1. BaMn(CO3)2 (R32): ML-r2SCAN+U (remark: without LO-TO splitting) highest zone-center phonon 1423 cm⁻¹
2. amorphous Si66Y18Al16 oxynitride with 9% N: ML-DFT (r2SCAN) (remark: a learned potential made the glass) formation energy -2.90 eV/atom
3. a-Te32Ge23Se23Sn22: ML-r2SCAN+rVV10 (remark: a learned potential made the glass) density 5.48 g/cm³
4. Ti3WO6(PO4)2 (P1): ML-DFT (r2SCAN) shear modulus 59 GPa
5. sodium neptunium oxide Na3Np4O12 (C2/c, no. 15): ML-r2SCAN+D4 static dielectric constant 16.5
6. Al-ended Ti2AlN(0001) covered by Os(0001): ML-r2SCAN+rVV10 (remark: this method failed a lab check) work of separation 4.78 J/m²
7. Bi2 S3 Sb2 Te3 (P21/c, no. 14): ML-r2SCAN and r2SCAN+rVV10 electronic permittivity 18.0
8. C14H8ClCrHgNO3 (P21, no. 4), migration of the Cl vacancy, ion charge: -1, path: the easiest: ML-r2SCAN+rVV10 on a learned potential's paths migration barrier 1.06 eV
9. magnesium beryllium oxide MgBe2O3 (Imm2, no. 44): ML-r2SCAN, quasi-harmonic to first order mean linear thermal expansion at 300 K by r2SCAN 5.4 10⁻⁶/K
10. hafnium aluminum nitride Hf6AlN (R-3, no. 148): ML-DFT (r2SCAN) formation energy -0.55 eV per atom
11. strontium vanadium oxide Sr2VO4 (I4/mmm, no. 139): ML-PBEsol+U static dielectric constant 39.5
12. interface of KTaxNb1−xO3 (x = 0.75) with LaInO3, strained to PbSnO3 (001): an ML model of a dielectric-dependent hybrid + SOC (remark: this method failed a lab check) electron barrier from the first layer into the second 1.54 eV